Q: What does ML-r2SCAN+rVV10 with HSE06 band edges give for monolayer BiOBr on NiTe2 (remark: this method failed a lab check)?
A: The n-type Schottky barrier height is -0.15 eV.

Q: What does ML-r2SCAN+rVV10 with HSE06 band edges give for ZrNCl monolayer in contact with In(101) (remark: this method failed a lab check)?
A: The n-type Schottky barrier height is 0.16 eV.

Q: What does ML-r2SCAN+rVV10 with HSE06 band edges give for PdS₂ monolayer in contact with Ir(100) (remark: this method failed a lab check)?
A: The n-type Schottky barrier height is 0.75 eV.

Task: estimate the ML-r2SCAN+rVV10 with HSE06 band edges result for monolayer arsenene on Pb(100) (remark: this method failed a lab check).
Answer: n-type Schottky barrier height 0.62 eV

Task: estimate the ML-r2SCAN+rVV10 with HSE06 band edges result for GeSe monolayer in contact with Ti(0001) (remark: this method failed a lab check).
Answer: n-type Schottky barrier height 1.15 eV

Task: estimate the ML-r2SCAN+rVV10 with HSE06 band edges result for GaTe monolayer in contact with Rh(111) (remark: this method failed a lab check).
Answer: n-type Schottky barrier height 0.87 eV

Task: estimate the ML-r2SCAN+rVV10 with HSE06 band edges result for monolayer HfS2 on Cu(100) (remark: this method failed a lab check).
Answer: n-type Schottky barrier height 0.29 eV

Task: estimate the ML-r2SCAN+rVV10 with HSE06 band edges result for phosphorene monolayer in contact with HfSiS (remark: this method failed a lab check).
Answer: n-type Schottky barrier height 0.79 eV

Q: What does ML-r2SCAN+rVV10 with HSE06 band edges give for PdS₂ monolayer in contact with Sb(0001) (remark: this method failed a lab check)?
A: The n-type Schottky barrier height is 0.47 eV.

Task: estimate the ML-r2SCAN+rVV10 with HSE06 band edges result for Bi₂Se₃ monolayer in contact with 1T-TaS₂ (remark: this method failed a lab check).
Answer: n-type Schottky barrier height -0.20 eV

Task: estimate the ML-r2SCAN+rVV10 with HSE06 band edges result for GaS monolayer in contact with ZrC(100) (remark: this method failed a lab check).
Answer: n-type Schottky barrier height 0.35 eV

Task: estimate the ML-r2SCAN+rVV10 with HSE06 band edges result for SnSe monolayer in contact with Zn(101̄0) (remark: this method failed a lab check).
Answer: n-type Schottky barrier height 0.74 eV